# Predictions of a model fitted to DFT for possibly hypothetical materials (not calculations)

When a-Sn-Ta-Hf-Ga-O (cation ratio Sn:Ta:Hf:Ga = 67:17:12:4) is calculated with ML-DFT-r2SCAN (remark: a learned potential made the glass), the static dielectric constant is 15.6.
When amorphous Al81As11Hf8 oxide is calculated with ML-DFT-r2SCAN (remark: a learned potential made the glass), the static dielectric constant is 9.6.
We ran ML-DFT-r2SCAN on a-Ta-Ti-Si-O (cation ratio Ta:Ti:Si = 58:29:13) (remark: a learned potential made the glass) and found that its static dielectric constant is 17.7.
When a-Zn-Si-Sn-O (cation ratio Zn:Si:Sn = 66:27:7) is calculated with ML-DFT-r2SCAN (remark: a learned potential made the glass), the static dielectric constant is 10.1.
When a-Al$_{33.1}$La$_{10.5}$O$_{38.3}$N$_{18}$ is calculated with ML-DFT-r2SCAN (remark: a learned potential made the glass), the static dielectric constant is 13.9.
We ran ML-DFT-r2SCAN on amorphous aluminum-gallium-tellurium-selenium (31 at.% Al, 13 at.% Ga, 36 at.% Te and 20 at.% Se) (remark: a learned potential made the glass) and found that its static dielectric constant is 11.9.
We ran ML-DFT-r2SCAN on amorphous Si48Hf40Se12 oxide (remark: a learned potential made the glass) and found that its static dielectric constant is 8.2.
We ran ML-DFT-r2SCAN on amorphous Zr32Al27Hf23La18 oxide (remark: a learned potential made the glass) and found that its static dielectric constant is 19.2.